According to ML-r²SCAN, ZnO(10-10) with a FeGe overlayer has a γ_int of 1.61 J m⁻².

According to ML-HSE06, a-Al0.48Si0.26Ta0.26O1.89 (remark: a learned potential made the glass) has an estimated E_g including tail states of 4.99 eV.

According to ML-HSE06, ZnSnSe3 (space group P222_1) has an electronic dielectric constant of 6.90.

According to ML-r²SCAN, a dilute Rh solute in manganese (Mn) (space group P4_132) has a dissolution energy from the elemental solute of -0.98 eV.

At the ML-r²SCAN level, the (211) surface of LiPtInO4 (space group Imma) shows a surface energy of 1.40 J m⁻².

At the ML-r²SCAN level, PdB4Se7 (space group Pmn2_1) shows a static dielectric constant κ of 10.2.

According to ML-r2SCAN+rVV10, PbGe3SSe3 (space group Pm-3m) has a shear modulus of 39.1 GPa.

According to ML-r2SCAN+rVV10, a-Y0.68Zr0.15Ti0.09Lu0.08O1.62 (remark: a learned potential made the glass) has a Young's modulus of elasticity of 119 GPa.